The ML-estimated bandgap of Ca10Ge16(N2O17)3, for what it's worth, is 6.1 eV.
At ambient conditions the ML-estimated volume modulus of KGaTe2 (space group I-42d) is 21.8 gigapascals.
The ML-estimated lowest direct gap of ScCuS0.92Se1.08 is 2.17 electron volts at ambient temperature.
Meanwhile, the ML-estimated band gap of Lu2Cd0.25Hg0.75Se4 (Fd-3m) is 1.72 eV.
ML-estimated elastic constant C11 [CeMn2Be2C] = 207 GPa
Among its properties, In0.539Nb2.76Ba0.24Te4 (P63/m) has an ML-estimated bulk modulus B of 68 GPa.
The ML-estimated Poisson's ratio shown by Os0.7Rh0.3 is 0.24.
Reminder to self: ML-estimated band gap of LiBSe2 = 3.0 eV.